Formula & Symmetry & Functional & Estimated E$_g$ (with SOC) [eV] \\
\hline
ScTi$_3$In$_{11}$Ir & P3m1, No. 156 & ML-r2SCAN & 0.00 \\
CaGeP & P4/nmm, No. 129 & ML-r2SCAN+rVV10 & 0.00 \\
B$_3$H$_{18}$N$_5$F$_{12}$ & P2$_1$/c, No. 14 & ML-HSE06 & 8.88 \\
K$_2$BaThSe$_4$ & P2/m, No. 10 & ML-r2SCAN+rVV10 & 2.10 \\
VI$_2$ & P-3m1, No. 164 & ML-GW (G0W0 from r2SCAN) & 3.35 \\
Ba$_8$RhAu$_2$ & C2/m, No. 12 & ML-r2SCAN & 0.00 \\
Sn$_3$Ni$_8$Pt & R3m, No. 160 & ML-r2SCAN & 0.00 \\
CaYScS$_3$O & Imm2, No. 44 & ML-HSE06 & 2.56 \\